# Neural-network predictions for materials that may not exist (not simulated directly)

film of a-In0.8Ta0.2O1.7 on monolayer WSe2; ML-r²SCAN with hybrid band edges (remark: a learned potential made the glass; this method failed a lab check); conduction band discontinuity (barrier for electrons): -1.01 eV
a-HfO2 with a crystalline Sc3Ag metal gate, interfacial oxygen 2 nm⁻²; ML-DFT-r2SCAN (remark: a learned potential made the glass; this method failed a lab check); effective gate work function φm,eff: 3.43 eV
KBeScSe3 [Cmcm]; ML-r²SCAN+rVV10; predicted band gap Eg: 1.88 eV
LaScCr2In8Ga4 [P4/mmm]; ML-DFT-r2SCAN; bulk modulus B: 64 GPa
C18H18F2N2O2 [P-1]; ML-r²SCAN+rVV10; bulk modulus B: 13.8 GPa
OsIr2 [P-3m1], (10-10) surface; ML-RPBE; adsorption energy of atomic nitrogen at the GGA-RPBE level: -0.41 eV
CsLi2Sb [P-3m1], (01-12) surface; ML-DFT-r2SCAN; ionization energy: 2.82 eV
Be3Tl on amorphous SiO2; ML-DFT-r2SCAN (remark: a learned potential made the glass; this method failed a lab check); effective gate work function φm,eff: 3.84 eV
LaY(AsO4)2 [P-3m1]; ML-DFT-r2SCAN; me*: 0.66 m_0
BaMg2ZnSi [I4mm]; ML-DFT-r2SCAN; formation enthalpy: -0.30 eV atom⁻¹
Zr3Si2 contact to Ge (110); ML-r²SCAN with HSE06 band edges (remark: this method failed a lab check); n-type barrier height: 0.51 eV
Ca2Sn3Bi6Ru28Au [P-4m2]; ML-DFT-r2SCAN; bulk modulus B: 127 GPa
BaCaMgWO6 [P1]; ML-DFT-HSE06; predicted band gap Eg: 4.62 eV
Sr4P2O (001)/BaTiF6 (11-20) junction; ML-r²SCAN+rVV10 (remark: this method failed a lab check); work of separation (WoS): 0.57 J/m²
NiSc2SbO6 [P63/m]; ML-r²SCAN+U; formation enthalpy: -2.58 eV atom⁻¹
alpha-rhodium(III) oxide, substitutional vanadium on the Rh site; ML-PBE0 (remark: further charges may be stable); (1−/0) thermodynamic transition level above the valence band edge: 1.98 eV
face-centered cubic rhenium, dilute-limit S incorporation; ML-DFT-r2SCAN; solution energy relative to the elemental solute: 1.93 eV
Sr12Nb4Zn3Cu6Ge3As8 [R3m]; ML-DFT-r2SCAN; formation enthalpy: -0.74 eV atom⁻¹
film of AlInN2 (010) [wurtzite (10-10)] on cubic CuI (110); ML-r²SCAN+rVV10 with HSE06 band edges; valence band offset ΔEv (positive if lower in the substrate): -1.19 eV
Mg3NiO4 [Cm]; ML-r²SCAN+U; shear modulus of elasticity: 50 GPa
Sn0.64Zr0.24In0.12O1.94 glass; ML-r²SCAN+rVV10 (remark: a learned potential made the glass); ΔE_form: -2.21 eV atom⁻¹
Ti3VC2 [Imma], (103) surface; ML-DFT-PBEsol; E_vac − EF: 3.93 eV
amorphous Hf68Lu23Al9 oxide; ML-r²SCAN+rVV10 (remark: a learned potential made the glass); modulus of elasticity in tension: 143 GPa
film of ZnSe (110) on orthorhombic SrZrO3 (010); ML-r²SCAN+rVV10 with HSE06 band edges; valence band offset ΔEv (positive if lower in the substrate): 1.98 eV